A fitted model's guesses for real and hypothetical materials (not simulated directly).

cubic Si(110) on cubic Si(110), lattice match 3; ML-r2SCAN+rVV10 (remark: this method failed a lab check); separation work: 3.70 J/m²
monoclinic SrAl4O7(100) on cubic CdTe(100); ML-r2SCAN+rVV10 (remark: this method failed a lab check); separation work: 0.61 J/m²
Cmcm CaTi2O4(001) on Pnma TiSi(210); ML-r2SCAN+rVV10 (remark: this method failed a lab check); separation work: 1.83 J/m²
P42/n Nb3Si(100) on R3m InSe(0001); ML-r2SCAN+rVV10 (remark: this method failed a lab check); separation work: 1.90 J/m²
chalcopyrite CuAlTe2(110) on tetragonal PbTiO3(100); ML-r2SCAN+rVV10 (remark: this method failed a lab check); separation work: 0.77 J/m²
cubic BaO(100) on tetragonal Cu2ZnGeS4(110); ML-r2SCAN+rVV10 (remark: this method failed a lab check); separation work: 0.70 J/m²
Fm-3m Ag(111) on Pmn21 Cu2HgSiS4(010); ML-r2SCAN+rVV10 (remark: this method failed a lab check); separation work: 0.82 J/m²
Fm-3m Pd(111) on I41md TaP(101); ML-r2SCAN+rVV10 (remark: this method failed a lab check); separation work: 4.08 J/m²
Pnma Li3PO4(100) on I-42d SiO2(110); ML-r2SCAN+rVV10 (remark: this method failed a lab check); separation work: 1.74 J/m²
fluorite-type PrH2(111) on tetragonal CdZnTe2(100) [zincblende (110)], lattice match 2; ML-r2SCAN+rVV10 (remark: this method failed a lab check); separation work: 0.91 J/m²
orthorhombic CaMnO3(010) on cubic BAs(110); ML-r2SCAN+rVV10 (remark: this method failed a lab check); separation work: 2.34 J/m²
P63/mmc WS2(0001) on P-3m1 Ba5Nb4O15(0001); ML-r2SCAN+rVV10 (remark: this method failed a lab check); separation work: 0.35 J/m²